Surrogate-model predictions

RuAl(111) on LaSeF(0001) by ML-estimated r²SCAN+rVV10 (remark: this method failed a lab check: work of separation) → work of separation 1.54 J/m²
TaAs(001) on ZrB2(11-20) by ML-estimated r²SCAN+rVV10 → work of separation 5.11 J/m²
Pm-3m Cu3Au(100) on I4/mmm Ca4Sb2O(001) by ML-estimated r²SCAN+rVV10 (remark: this method failed a lab check: work of separation) → work of separation 1.48 J/m²
Sn(101) on Pd(100) by ML-estimated r²SCAN+rVV10 → work of separation 3.5 J/m²
Sn(110) on PrMg2(111) by ML-estimated r²SCAN+rVV10 → work of separation 2.23 J/m²
C2/m TaAs2(20-1) on Pnma Ni2Si(101) by ML-estimated r²SCAN+rVV10 → work of separation 2.55 J/m²
I4/mmm MoSi2(110) on Cmce Ga(001) by ML-estimated r²SCAN+rVV10 → work of separation 2.25 J/m²
LiPd(0001) on TlInTe2(110) by ML-estimated r²SCAN+rVV10 (remark: this method failed a lab check: work of separation) → work of separation 1.66 J/m²